According to ML-r2SCAN+rVV10 shifted to the HSE06 gap, trigonal PbYInBr₆ (P3̄1c, trigonal) has a refractive index at 589 nm (across c) of 2.14. At the ML model of an independent-particle absorption spectrum (r2SCAN, shifted to HSE06's gap) level, Zr3Zn2NiO9 (Pmm2) shows a birefringence at 589 nm of 0.043. At the ML-r2SCAN+rVV10 level, orthorhombic La₅Co₃Te₇I₄ (Pmmn, orthorhombic) shows a cohesive energy of 4.44 eV/atom. According to ML-r²SCAN, hexagonal BaCuSi (P6₃/mmc, hexagonal) has a Poisson ratio of 0.310.